Please note that all values here are machine-learned estimates of the indicated method's results, not actual calculations or measurements. Some random noise has been added.

Within the ML-r2SCAN+rVV10 approximation, the interfacial work of separation (both surfaces relaxed, impurity retained by the one that binds it more strongly) for the V(110)/NiSi2(110) (fluorite structure) interface with 3.7 Mn atoms per square nanometre (remark: this method has passed no lab check, and failed one on pairs that react) takes the value 4.54 J/m2.
Checked the ML-r2SCAN separation energy per unit area (after relaxation, impurity kept on the side that minimizes the energy) for the Ni(001)-on-ilmenite-type MgTiO3(10-14) interface carrying 10.7 atoms/nm² of S (remark: not checked against measurements) and got 0.1 J/m².
The value we adopt for the ML-HSE06 neutral binding energy (referenced to the two isolated neutral defects, positive if pairing is favoured) of the nearest-neighbour pair of N at a site normally held by S and Te at a site normally held by S in ZnS (F-43m) is 0.6 eV.
The short answer is that the ML-HSE06 binding energy for the 1NN complex of Ru at a site normally held by Ge with an interstitial Ru atom in SiGe, ordered as zinc blende (the real alloy is random) (remark: all defects neutral) is 1.6 eV.
For reference, the ML-HSE06 incremental interstitial binding energy for the defect in germanium made by adding a single Na interstitial to the dopant-decorated vacancy BiV (remark: all defects neutral) is about 1.5 eV.
Next is a complex of an extra Cl atom between lattice sites and an interstitial O atom at nearest-neighbour separation in BN (F-43m), where ML-HSE06 puts the neutral complex binding energy at 2.55 eV.
